InWZn2 [P4/mmm, #123] by ML-r2SCAN => plasmonic FOM (−Re ε/Im ε) at 633 nm 0.03
W4Ir9Zn3 [Imm2, #44] by ML-r2SCAN => inverse volume compressibility 303 GPa
junction between Cd0.3125Zn0.6875Se and Zn0.8125Cd0.125Mg0.0625Se on a (001) GaSb substrate by ML-HSE06 + spin-orbit coupling => estimated Eg(Zn0.8125Cd0.125Mg0.0625Se) 1.52 eV
SnIrBa2N [P4/mmm, #123] by ML-r2SCAN+rVV10 => ρλ 16.8 ×10⁻¹⁶ Ω m²
ZnCu6Si3Mo [P63/mmc] by ML-r2SCAN => interband imaginary permittivity ε″ at 5 eV 9.2
BiAsSCl3 [R3] by ML-r2SCAN+rVV10 shifted to the HSE06 gap => energy at which direct absorption first reaches 1 per micrometre 2.99 eV
K9NS3 [P213, #198], 300 K by ML-r2SCAN => wavenumber below which vibrational modes carry 50% of the heat current 30.6 1/cm
Sn6LaMg [P4/mmm, #123] by ML-r2SCAN => plasmonic FOM (−Re ε/Im ε) at 633 nm 1.08